Crystal, Method, Remark, n-type Schottky barrier height [eV]
"Pm-3m BaMoO3(100) on P3121 GeO2(10-10), fit 4", ML-r2SCAN+rVV10 with HSE06 band edges, this method failed a lab check, 1.18
tetragonal TiAl₃(112) contact to trigonal SiO₂(011̄1), ML-r2SCAN+rVV10 with HSE06 band edges, this method failed a lab check, 2.97
hexagonal WC(101̄0) contact to tetragonal LaOF(001), ML-r2SCAN+rVV10 with HSE06 band edges, this method failed a lab check, 3.89
hexagonal Ti(101̄0) contact to trigonal La₂O₃(011̄1), ML-r2SCAN+rVV10 with HSE06 band edges, this method failed a lab check, 1.04
β-Ta₂N(101̄0) contact to rhombohedral Bi₂Se₃(0001), ML-r2SCAN+rVV10 with HSE06 band edges, this method failed a lab check, -0.60
"D0a Cu₃Al(100) contact to hexagonal GaN(0001)B, lattice match 2", ML-r2SCAN+rVV10 with HSE06 band edges, this method failed a lab check, 0.99
trigonal Ti₆O(0001) contact to trigonal MgBr₂(0001), ML-r2SCAN+rVV10 with HSE06 band edges, this method failed a lab check, 0.76
cubic FeCo(110) contact to orthorhombic CdP₂(110), ML-r2SCAN+rVV10 with HSE06 band edges, this method failed a lab check, 0.99
orthorhombic PtSi(101) contact to tetragonal PbClF(001), ML-r2SCAN+rVV10 with HSE06 band edges, this method failed a lab check, 1.17
body-centered cubic Nb(110) contact to rhombohedral GeTe(112̄0), ML-r2SCAN+rVV10 with HSE06 band edges, this method failed a lab check, 0.47
I41md NbP(001) on Cmce KO(110), ML-r2SCAN+rVV10 with HSE06 band edges, this method failed a lab check, 1.98
Fm-3m Ni(100) on C2/c BiO2(100), ML-r2SCAN+rVV10 with HSE06 band edges, this method failed a lab check, 0.51